Machine-learning estimates, not calculations

Calculations on a P_O substitution paired with silicon substituting for titanium in anatase TiO2 with ML-estimated HSE06 (remark: shallow levels aren't counted) yield a thermodynamic charge transition level (+3/-1) from the valence band of 2.8 eV.

With estimated HSE06, we obtain for Mg at a site normally held by Al and the W-on-Al substitution side by side in theta-Al2O3 (C2/m) a neutral complex dissociation energy of 4.48 eV.

With ML-estimated HSE06, we obtain for a complex of a P_O substitution and a K_i interstitial in baddeleyite (ZrO2) (remark: shallow levels aren't counted) a transition level above valence band (+6/+4) of 2.09 eV.

With ML-estimated r2SCAN, we obtain for interstitial As [+5] in rutile GeO2 a migration barrier of 1.18 eV.

With estimated HSE06, we obtain for S on the O sublattice next to B on the Hf sublattice in monoclinic HfO2 (P21/c) (remark: shallow levels aren't counted) a -1/-2 thermodynamic level (from VBM) of 5.5 eV.

With ML-predicted HSE06, we obtain for the N_O substitutional defect and the Ag-on-Ga substitution side by side in monoclinic Ga2O3 (remark: shallow levels aren't counted) a ε(-1/-2) − E_V of 2.7 eV.

Calculations on Ba at a site normally held by C in the first coordination shell of S occupying one C site in diamond with ML-estimated HSE06 (remark: shallow levels aren't counted) yield a E(-1/-2) − E_VBM of 5.14 eV.

Calculations on the 1NN complex of the Nb-on-Zn substitution with a single O vacancy in InGaZnO4 (P2/m) (an ordered alloy) with surrogate HSE06 yield a neutral binding energy of 0.23 eV.